Learned estimates of DFT results for materials that may not exist (not first-principles results).

According to ML-r²SCAN+rVV10, the orthorhombic C12H9InO6 (010) surface (#26) (from the bulk band edges) has an ionization potential of 5.9 eV.
According to ML-RPBE, the (100) surface plane of cubic BeTiO3 (beryllium titanate) (#221) has an adsorption energy of O by RPBE of 2.7 eV.
At the ML-r²SCAN+rVV10 level, melt-quenched amorphous SnSbSe8 (remark: a learned potential made the glass) shows a formation energy of -0.1 eV/atom.
At the ML-HSE06 with spin–orbit coupling level, the GaSb/In0.1875Al0.8125As0.1875Sb0.8125 heterojunction, strained to MgS0.1875Se0.8125 (110) (remark: this method failed a lab check) shows an electron barrier from the first layer into the second of 0.0 eV.
At the ML-r2SCAN level, monoclinic As4CaGe2Sr3 (#4) shows a hole mass of 1.1 m_e.
According to ML-r2SCAN, orthorhombic AsHf2Se3Ti (#38) has an energy of formation of -1.3 eV per atom.
At the ML-r²SCAN+rVV10 with HSE06 band edges level, a LaOBr(001) (P4/nmm)/Sb2S3(100) (Pnma) junction shows a valence offset (film less substrate) of -2.0 eV.
At the ML-r²SCAN+rVV10 level, amorphous B44Al31Zr17K8 oxide (remark: a learned potential made the glass) shows a formation energy of -3.0 eV/atom.